Surrogate-model predictions

ML-HSE06 gives a nearest-neighbor pair of an oxygen vacancy and tantalum substituting for zinc in crystalline InGaZnO4, with Ga and Zn ordered in rows (remark: shallow levels aren't counted) a position of the +5/+3 level above the VBM of 1.72 eV.
ML-predicted HSE gives a defect pair of vanadium replacing silicon and gallium replacing silicon in 4H-SiC (remark: shallow levels aren't counted) a transition level above valence band (-1/-2) of 2.56 eV.
ML-estimated HSE06 gives the P_F-Y_Ca complex in fluorite CaF2 (remark: shallow levels aren't counted) a transition level above valence band (+5/+3) of 2.64 eV.
surrogate HSE06 gives Ga in place of one Zr atom next to In replacing a Zr atom in monoclinic ZrO2 in P21/c (remark: shallow levels aren't counted) a 0/-2 level, VBM-referenced of 1.38 eV.